Estimates, from a fitted model

For each compound: ML-estimated work function [eV]; ML-estimated heat of formation [eV per atom]; ML-estimated hardness [GPa]; ML-estimated rigidity modulus [GPa]; ML-estimated Debye temperature [K]
ZrS1.85Se0.15 5.3 -1.75 2.56 25.9 270
I4/mmm Pt1.98Pd0.02O 5.5 -0.13 4.07 47.6 230
InCu3Te3 (P212121, orthorhombic) 4.9 -0.28 2.13 20.6 200
CrC18O2F15 5.4 -0.97 2.72 6.5 250
Ge0.9Pb0.1 4.6 0.04 4.64 39.7 300
ZnPdO2 5.3 -1.16 6.5 53 380
Zr0.2Yb0.8B6 3.7 -0.46 25.0 92 600
As0.988Sn0.012 4.8 0.01 1.35 28.5 270
MnGe3Te3Se 4.7 -0.29 1.40 20.3 210
La3AgSnS7 4.6 -1.74 3.65 28.6 260
RuSnAl3 4.5 -0.41 6.7 61 350
Sb2Se0.5Te1.5S 5.1 -0.20 0.83 19.0 190
Sr2Sc3 2.6 0.00 0.96 14.9 230
Ge3O2 4.8 -1.01 5.1 26.1 310
Yb1.5Ho3.5Ge4 3.4 -0.95 4.00 42.1 250
CsAuC2N2 3.9 0.00 1.61 7.0 130
Yb2NiS4 (Fd-3m, cubic) 4.6 -1.62 3.53 31.6 260
BaEu2As2Ru2 2.6 -0.87 3.52 29.4 200
HMnO4 6.4 -0.99 1.93 10.4 280
La0.8Ca0.2B6 2.6 -0.50 27.0 126 770
CuLa(PS3)2 5.1 -0.98 2.50 18.9 260
H4Si 4.9 0.03 0.98 3.09 220
ZrS0.83Se1.17 5.3 -1.62 2.01 24.5 240
OLi5 3.1 -0.89 0.53 12.1 490
Ti5.064Si2.414Sb0.05Al0.472 (P63/mcm, hexagonal) 4.0 -0.72 12.9 89 540
Sr10Mg6Pt13 2.9 -0.80 3.66 32.0 210
P4/mbm Tm0.1Ce1.9MgGe2 3.2 -0.79 4.47 42.0 280
Ba0.94Ca0.06ZnSeF 4.3 -2.40 2.52 27.5 250
AlSe 5.4 -0.98 1.82 18.1 240
CaMg2MoN4 4.1 -0.98 8.0 53 510
La0.7Sr2.3Mn2O7 4.4 -2.80 8.6 77 470
TeS3 5.1 0.00 0.91 9.9 170